Na4Hf2Si3O12 (space group R-3c) by ML-r²SCAN, without spin-orbit coupling, over all directions => conduction-band effective mass 0.51 m0
Ag3Nb on amorphous HfO2 by ML-DFT-r2SCAN (remark: a learned potential made the glass; this method failed a lab check) => effective work function 3.95 eV
FeNi4Sb6RhO18 (space group R3, no. 146) by ML-r²SCAN+U => bulk modulus B0 134 GPa
GeSb2Te4(0001) [R-3m]/Ru(0001) [P63/mmc] by ML-r²SCAN+rVV10 (remark: this method failed a lab check) => work of separation 1.87 J/m^2
Mg2CdTe3 (space group Cc), Cd on Te's site by ML-r²SCAN+rVV10 with HSE06 band edges (remark: further charges may be stable) => (0/-1) defect level above the top of the valence band 2.27 eV
LiLa3Ta2O8F4 (space group C2/c, no. 15) by ML-DFT-r2SCAN (remark: without LO-TO splitting) => ω_max(Γ) 832 1/cm
SbOsO4 (space group P21/c, no. 14) by ML-DFT-HSE06 => formation energy from the elements -1.10 eV/atom
Sn5S2Br6 (space group C2/m, no. 12) by ML-r²SCAN+rVV10 => effective mass of holes 0.94 m0
MnGa2SeS3 (space group P1, no. 1) by ML-r²SCAN+rVV10 => isotopically pure average lattice thermal conductivity at 300 K (r2SCAN, BTE) 9.3 W/(m K)
Sc5GeCu4 (space group P4/mmm) by ML-DFT-r2SCAN => plasma frequency ωp 4.03 eV
Hf5AgSb3 (space group P63/mcm, no. 193) by ML-DFT-r2SCAN => average linear thermal expansion coefficient at 300 K 9.9 ppm/K
Gd3HgO (space group P4/mmm, no. 123) by ML-DFT-r2SCAN => bulk modulus B0 80 GPa
amorphous Fe81Co12Zr7 by ML-DFT-r2SCAN (remark: a learned potential made the glass) => mass density ρm 7.70 g/cm3
crystalline W3Os electrode on Al2O3 by ML-DFT-r2SCAN (remark: a learned potential made the glass) => unrelaxed interfacial separation energy per unit area 2.48 J/m^2
LiV2Ge2N5 (space group Amm2, no. 38) by ML-DFT-r2SCAN => formation energy from the elements -0.68 eV/atom
Pm-3m NdCd(100) on P63/mmc MoTe2(0001) by ML-r²SCAN+rVV10 with HSE06 band edges (remark: this method failed a lab check; 4f levels left out) => n-type Schottky barrier 0.35 eV
K3MgZn2F9 (space group Pmc21, no. 26) by ML-DFT-r2SCAN => conduction-band effective mass 0.55 m0
La4Co2Rh (space group I-42d, no. 122), (102) facet by ML-DFT-r2SCAN => surface energy σ 0.80 J/m^2
Fe4Ti2AlP (space group P-4m2, no. 115) by ML-DFT-r2SCAN => estimated band gap 0.48 eV
BaSn0.5Ti0.5O3/KNbO3 on BaSn0.5Ti0.5O3(001) by an ML model of a dielectric-dependent hybrid + spin-orbit coupling (remark: this method failed a lab check) => barrier height for electrons going from BaSn0.5Ti0.5O3 to KNbO3 -1.68 eV
AgLaOS(001) [P4/nmm]/SrBiO3(011) [P21/c] by ML-r²SCAN+rVV10 (remark: this method failed a lab check) => work of separation 1.30 J/m^2
(NH4)2TeCl6 (space group Fm-3m, no. 225) by ML-r²SCAN+rVV10 => effective mass of holes 1.78 m0
amorphous Sb10As8Se68Te14 by ML-r²SCAN+rVV10 (remark: a learned potential made the glass) => E 15.8 GPa
CaCe6Y6MnS16 (space group Fm-3m, no. 225) by ML-DFT-r2SCAN => rigidity modulus 39.4 GPa